Approximate values from a learned model for real and hypothetical materials:

[ML-r²SCAN+rVV10] amorphous Zn78Zr22 oxide (remark: a learned potential made the glass): per-atom formation energy = -2.15 eV atom⁻¹
[ML-r²SCAN+rVV10] non-crystalline Hf–Ti–Zr–O (19.7 at.% Hf, 10.3 at.% Ti, 3.3 at.% Zr and 66.7 at.% O) (remark: a learned potential made the glass): density = 7.50 g/cm³
[ML-r2SCAN] Cr1 Se1 [P6_3/mmc], (021) slab: surface formation energy = 0.57 J m⁻²
[ML-r2SCAN] Br5 Cl5 O1 Pd1 Ra2 [Immm]: clamped-ion permittivity ε∞ computed with the r2SCAN functional = 4.60
[ML-r2SCAN] SrNi4Al [P4/mmm], (100) surface: work function = 3.43 eV
[ML-r²SCANh] Cd1 Ge1 Se4 Tl2 [I-42m] (remark: without LO-TO splitting): top zone-centre optical mode = 282 cm⁻¹
[ML-r²SCAN with HSE06 band edges] Ag1 Ca1 Sb1 [Pnma], Gd_Ca defect (remark: further charges may be stable; 4f levels left out): trap level Et − Ev (0/+) = 0.38 eV
[ML-r²SCAN+rVV10] Cl2 H16 O2 Pt1 Se8 [C2/c]: formation enthalpy = -0.42 eV atom⁻¹
[ML-r2SCAN] TiSi2 on CdTe(110): interfacial energy γ = 1.16 J m⁻²
[ML-r2SCAN] LaCu2 contact to 4H-SiC(0001): interfacial energy γ = 1.25 J m⁻²
[ML-r²SCAN+rVV10 with HSE06 band edges] Ca2PI(10-14) [R-3m] covered by Hg2GeSe4(001) [I-4]: valence-band offset (film minus the substrate) = -0.53 eV
[ML-PBEsol] HfAl6Fe6Ge2 [P4/nmm]: room-temperature resistivity = 66 uOhm cm
[ML-r²SCAN+rVV10] C12H14N4MgO6 [P-1]: G-modulus = 9.3 GPa
[ML-r²SCAN+rVV10] P63/mmc Ta2GaC(0001) on I4/mmm Ba2ZrO4(001) (remark: this method failed a lab check): work per unit area to separate the interface into two free surfaces = 1.26 J m⁻²
[ML-r²SCAN+rVV10] Na2InAlSn4 [Cc]: estimated E_gap = 0.55 eV
[an ML model of a learned potential] non-crystalline GeTe (atomic ratio Ge:Te = 56:44): density = 5.30 g/cm³
[ML-r2SCAN] Ru5 Sc5 Si2 Ti1 [C2/c]: bulk modulus = 153 GPa
[ML-r2SCAN] BaSi6 contact to CdTe(001): interfacial energy γ = -0.92 J m⁻²
[ML-r²SCAN+rVV10] monolayer ZrS2/ZrSiTe: energy per unit area to separate the interface into unrelaxed slabs = 0.26 J m⁻²
[ML-r2SCAN] Fr2 Mo1 O11 S1 Si2 [Fd-3m]: estimated E_gap = 2.44 eV
[ML-HSE06] Ag2 P3 [C2/m], Si_P defect (remark: further charges may be stable): trap level Et − Ev (0/+) = 0.03 eV
[ML-r2SCAN] AuNb gate electrode on a-Al2O3 (remark: a learned potential made the glass; this method failed a lab check): effective work function of the metal on the dielectric = 4.43 eV
[ML-r²SCAN+rVV10] Y2SiTe4 [R-3m], (01-12) surface: ionization potential (IP) = 5.09 eV
[ML-r²SCAN+rVV10 with HSE06 band edges] HfN(100) [Fm-3m] on top of NdBO3(011) [Pnma] (remark: this method failed a lab check; 4f levels left out): electron Schottky barrier = 1.22 eV